Surrogate-model predictions

- wurtzite ZnO (P63mc), P on O's site next to interstitial Zn: estimated HSE06 binding energy of the complex (isolated defects minus complex) for neutral pair from neutral constituents 2.82 eV
- zinc-blende GaAs (#216), Cd–Mn defect pair (Cd_Ga–Mn_Ga): ML-predicted HSE06 binding energy of the complex (isolated defects minus complex) for (Cd_Ga-Mn_Ga)⁻¹ formed from Cd_Ga⁻¹ + Mn_Ga⁰ 0.1 eV
- rhombohedral LaAlO₃ (#167), Cd–vacancy defect pair (Cd_La–V_O): ML-estimated HSE06 binding energy of the complex (isolated defects minus complex) for Fermi energy at the conduction band edge 0.49 eV
- monoclinic HfO₂ (#14), As–Sc defect pair (As_O–Sc_Hf): ML-predicted HSE06 binding energy of the complex (isolated defects minus complex) for (As_O-Sc_Hf)⁺⁴ formed from As_O⁺⁵ + Sc_Hf⁻¹ 1.86 eV
- diamond cubic Si (#227), C–Si defect pair (C_Si–Siᵢ): estimated HSE06 binding energy of the complex (isolated defects minus complex) for (C_Si-Siᵢ)⁺² formed from C_Si⁰ + Siᵢ⁺² 0.77 eV
- m-ZrO₂, Mn–O defect pair (Mn_Zr–Oᵢ): estimated HSE06 binding energy of the complex (isolated defects minus complex) for neutral pair from neutral constituents 0.34 eV
- InGaZnO₄ (#10), Cd–Ge defect pair (Cd_Ga–Ge_Ga), ordered alloy: ML-predicted HSE06 binding energy of the complex (isolated defects minus complex) for (Cd_Ga-Ge_Ga)⁰ formed from Cd_Ga⁻¹ + Ge_Ga⁺¹ 0.47 eV
- bixbyite In₂O₃, N–Cl defect pair (N_O–Clᵢ): ML-predicted HSE06 binding energy of the complex (isolated defects minus complex) for (N_O-Clᵢ)⁺³ formed from N_O⁺² + Clᵢ⁺¹ -0.25 eV
- 3C-SiC (F-43m), Be on Si's site next to Ru on C's site: ML-HSE06 binding energy of the complex (isolated defects minus complex) for (Be_Si-Ru_C)⁺¹ formed from Be_Si⁻¹ + Ru_C⁺² 3.82 eV
- beta-Si₃N₄ (#176), As–C defect pair (As_Si–C_Si): surrogate HSE06 binding energy of the complex (isolated defects minus complex) for (As_Si-C_Si)⁻⁵ formed from As_Si⁻³ + C_Si⁻² -0.23 eV
- wurtzite GaN (#186), Sn–Na defect pair (Sn_Ga–Naᵢ): surrogate HSE06 binding energy of the complex (isolated defects minus complex) for (Sn_Ga-Naᵢ)⁺² formed from Sn_Ga⁺¹ + Naᵢ⁺¹ -0.45 eV
- zinc-blende SiGe (F-43m), P on Si's site next to Pd on Si's site, an ordered alloy: ML-estimated HSE06 binding energy of the complex (isolated defects minus complex) for (P_Si-Pd_Si)⁻¹ formed from P_Si⁺¹ + Pd_Si⁻² 0.6 eV
- 2H-MoS₂, Te–Cu defect pair (Te_S–Cuᵢ): ML-HSE06 binding energy of the complex (isolated defects minus complex) for (Te_S-Cuᵢ)⁺¹ formed from Te_S⁰ + Cuᵢ⁺¹ 0.05 eV
- CuAu-I ordered InGaAs2 (P-4m2), Te on As's site next to interstitial vanadium (V, which isn't a vacancy), an ordered alloy: estimated HSE06 binding energy of the complex (isolated defects minus complex) for (Te_As-vanadiumᵢ)⁺² formed from Te_As⁺¹ + vanadiumᵢ⁺¹ -0.18 eV